Surrogate-model predictions for known or invented materials.

| Formula | Theory | Remark | Mean number of nearest neighbours around a cation |
|---|---|---|---|
| melt-quenched amorphous Al0.35Hf0.3Si0.19Zr0.16OxNy (N/(N+O) = 0.19) | ML-r2SCAN+rVV10 | a learned potential made the glass | 5.15 |